Machine-learning estimates, not calculations

1. Pnma Sr2Sn(100) covered by P-6m2 MoC(10-10): ML-estimated r2SCAN+rVV10 (remark: this method failed a lab check: work of separation) work per unit area to separate the interface into two free surfaces 1.53 J/m^2